Estimates for ideal, clean interfaces

With ML-r2SCAN+rVV10, we obtain for cubic TbHg(100) on fcc Pt(100) a work of separation of 5 J/m^2.